These calculated values have been blurred a little, so none is exact

Compound; Symmetry; System; Method; Remark; Result
ZrSiO4; I41/amd; interstitially diffusing P with charge +5, zircon-type; approximate r2SCAN; "r2SCAN's barrier changed by -0.30 eV from the smaller supercell to the larger, so it may not be converged in the cell's size; In r2SCAN a form with the displaced host atom further from the guest, or the host further rearranged, lies up to 0.6 eV below the lowest compact form"; kinetic barrier to long-range diffusion (along [0 0 1]) 1.16 eV
monoclinic ZrO2; -; interstitial As atom with charge -1; approximate r2SCAN; -; energy barrier for diffusion (excluding formation) (within the (1 0 0) plane) 1.58 eV
TiO2; -; -4 state of Hf_Ti + V_Ti complex, rutile; approximate HSE06; -; migration energy (along [0 0 1]) 1.8 eV
In2O3; -; H interstitial carrying total charge +1, bixbyite; approximate HSE06; -; kinetic barrier to long-range diffusion (in all three dimensions) 1.15 eV
GeO2; -; +2 state of O-site S with an adjacent O vacancy, α-quartz; approximate r2SCAN; -; diffusion barrier (along [0 0 1]) 2.55 eV
zinc-blende BAs; -; mobile interstitial Fe, q = 0, unpaired electrons: 2; approximate HSE06; -; migration barrier (in all three dimensions) 2.2 eV
Al2O3; C2/m; migration of interstitial He, θ-phase, charge 0; approximate r2SCAN; -; energy barrier for diffusion (excluding formation) (along [0 1 0]) 0.66 eV
SiC; F-43m; O_Si with a neighbouring V_Si carrying total charge 0, 3C, unpaired electrons: 2; approximate HSE06; "The search reached its limit of time before it had tried every likely hop, so a lower path is likelier than usual; In r2SCAN the search met a form with two or more host atoms on other elements' sites, 4.7 eV under the path's top; The r2SCAN search in 128 sites also met a path whose top is at only about 6.1 eV; If the spin changes on the way, to 0 unpaired electrons, the barrier in r2SCAN could be as low as 4.90 eV, or lower if opposite spins part; If the spin changes on the way, to 0 unpaired electrons, the barrier in HSE06 could be as low as 5.23 eV, or lower if opposite spins part; In r2SCAN, in the smaller cell, this record's own spin lies at only 5.03 eV at the highest saddle of the path with 0 unpaired electrons"; energy barrier for diffusion (excluding formation) (in all three dimensions) 7.12 eV